Approximate values from a learned model for real and hypothetical materials

RbAu2F7 (C2/c), F vacancy / ML-DD-RSH-CAM (remark: further charges may be stable) / (1+/0) donor level above the valence band: 3.95 eV
I₂Mg₂Se₂Sn (R3̄m, rhombohedral) / ML-r2SCAN+rVV10 / shear elastic modulus: 15.8 GPa
Pt6SnBi (I4/mmm) / ML-DFT-r2SCAN / ω_p: 3.97 eV
AlGaSb₂(001) covered by TaRu / ML-r2SCAN with HSE06 band edges (remark: this method failed a lab check) / electron Schottky barrier: 0.50 eV
GeSe₂ (germanium diselenide) (P3̄m1, trigonal), (0001) facet / an ML model of the study of adsorption in HSE06+D4 (starting from r2SCAN's structures) / E_ads of CO (HSE06+D4): -0.19 eV
junction between InP and Hg₀.₃₁₂₅Cd₀.₀₆₂₅Mg₀.₆₂₅S₀.₃₁₂₅Se₀.₆₈₇₅, (001) orientation, at the in-plane lattice constant of GaSb / ML-HSE06 + spin-orbit coupling (remark: this method failed a lab check) / valence band discontinuity ΔE_v (positive if higher in InP): 0.71 eV
intermetallic Pu₂Pd₂K (P4/mbm, tetragonal), neutral v_Pd defect, Pd-rich growth conditions / ML-DFT-r2SCAN / E_f: 1.66 eV
CuMg₂GaSe₄ (copper magnesium gallium selenide) (I4̄2m, tetragonal) / ML-DFT-r2SCAN / isotopically pure average lattice thermal conductivity at room temperature (r2SCAN, BTE): 6.1 W/(m K)
AtNaO₆Pt (P312, trigonal) / ML-QSGW / predicted energy gap: 3.21 eV
Cs₂K₅Au₃O₂ (cesium potassium gold oxide) (I4/mmm, tetragonal) / ML-DFT-r2SCAN / predicted energy gap: 0.78 eV
a-YSiMgOx (Y:Si:Mg = 57:24:19) / ML-DFT-r2SCAN (remark: a learned potential made the glass) / ΔE_form: -3.43 eV atom⁻¹
Al(111)–scheelite-type BaWO₄(101) interface / ML-r2SCAN+rVV10 (remark: this method failed a lab check) / ideal work of separation: 0.49 J/m²
K₂Hf₂S₅ (potassium hafnium sulfide) (C2/m, monoclinic) / ML-r2SCAN+rVV10 / shear elastic modulus: 19.6 GPa
Ga₆GeLa₃Rh₅Sr₂ (P4̄m2, tetragonal) / ML-DFT-HSE06 / predicted energy gap: 0.00 eV
BiPaO₄ (bismuth protactinium oxide) (I4₁/amd, tetragonal) / ML-DFT-HSE06 / predicted energy gap: 3.62 eV
Hf₂N₂O (C2/m, monoclinic), Al_Hf defect / an ML model of the study of a defect (r2SCAN, against HSE06's band edges) (remark: further charges may be stable) / defect formation energy at mid-gap under the most favorable growth conditions: 2.22 eV
Nb3S5 (P1) / ML-DFT-r2SCAN / formation energy per atom: -1.28 eV atom⁻¹
a-Ge–Te–Se (20 at.% Ge, 46 at.% Te and 34 at.% Se) / ML-r2SCAN+rVV10 (remark: a learned potential made the glass) / per-atom formation energy: -0.03 eV atom⁻¹
Ge₂O₁₄P₂Zn₅ (P4/nmm, tetragonal) / ML-GW (G₀W₀@r2SCAN) / predicted energy gap: 5.46 eV
Si(110) covered by La₃Sn₇ / ML-r2SCAN with HSE06 band edges (remark: this method failed a lab check) / electron Schottky barrier: 0.63 eV
MgSe (magnesium selenide) (Fm3̄m, cubic), N_Se defect / an ML model of the study of a defect (r2SCAN, against HSE06's band edges) (remark: further charges may be stable) / defect formation energy at mid-gap under the most favorable growth conditions: 1.49 eV
largely disordered CdPt in contact with a-HfO₂ / ML-DFT-r2SCAN (remark: a learned potential made the glass; this method failed a lab check) / Φ_m,eff: 4.54 eV
amorphous Ga35Sn34Zn31 oxide / ML-DFT-r2SCAN (remark: a learned potential made the glass) / dielectric constant κ (static): 13.5
KLiMgS₄Si (Pca2₁, orthorhombic), (001) facet / ML-RPBE / RPBE adsorption energy of O: 1.65 eV